Values estimated by a neural network (not simulated directly):

| Compound | Space group | Functional | Result |
|---|---|---|---|
| Y2Pd12Ge7 | P-3 | ML-DFT (r2SCAN) | Pugh ratio (K/G) 3.56 |
| LaNiGa7 | Cmcm | ML-DFT (r2SCAN) | density of electronic states at ε_F 0.326 per eV per atom |
| RaVO3 | Pm-3m | ML-DFT (r2SCAN) | predicted ∂E_g/∂(ln V) 2.76 eV |
| C8H8F4I2P2 | P2_1/c | ML-r2SCAN+rVV10 shifted to the HSE06 gap | static index of refraction (electronic only) 1.80 |
| RbNH2CrO3 | P-1 | ML-DFT (r2SCAN) | predicted ∂E_g/∂(ln V) -0.17 eV |
| Zr8Sc3Nb3Ni4Rh | P4/mmm | ML-DFT (r2SCAN) | atomization energy per atom 5.55 eV per atom |
| PdRh8 | I4/mmm | ML-DFT (r2SCAN) | elastic stiffness constant C13 195 GPa |
| KSn2Te4 | Pnma | ML-r2SCAN+rVV10 | elastic stiffness constant C11 30 GPa |
| C7H5ONS | P-1 | ML-r2SCAN+U | effective electron mass in the c direction 3.4 m_0 |
| Li15Al3Ge8 | P2_1/m | ML-DFT (r2SCAN) | universal elastic anisotropy index 0.47 |
| TbMnFeGe2 | I-4m2 | ML-DFT (r2SCAN) | C_abs/V of a small sphere in water (700–1350 nm) 4.72 μm²/μm³ |
| Y3Zr8Zn9C12N4 | Pmn2_1 | ML-DFT (r2SCAN) | elastic stiffness constant C12 96 GPa |